B2Ho3Ni9Sn3 in P-62m was studied in ML-DFT (r2SCAN), where its bulk resistivity at room temperature equals 45.7 μΩ-cm.
TiSi in P4/nmm was studied in ML-DFT (r2SCAN), where its bulk resistivity at room temperature equals 20.1 μΩ-cm.
Sr2Be3Ni3BRu in Fddd was studied in ML-DFT (r2SCAN), where its bulk resistivity at room temperature equals 28.7 μΩ-cm.
CoPt3Y4 in Pmm2 was studied in ML-DFT (r2SCAN), where its bulk resistivity at room temperature equals 34.5 μΩ-cm.
Within ML-DFT (r2SCAN), As5Se6 in C2/m is found to have a bulk resistivity at room temperature of 94 μΩ-cm.
Al24Fe12LaY2 in C2/m was studied in ML-DFT (PBEsol), where its bulk resistivity at room temperature equals 53 μΩ-cm.
Within ML-DFT (r2SCAN), N2NbPd in P6_3/mmc is found to have a bulk resistivity at room temperature of 42.4 μΩ-cm.
CrP in P63/mmc was studied in ML-DFT (PBEsol), where its bulk resistivity at room temperature equals 37.9 μΩ-cm.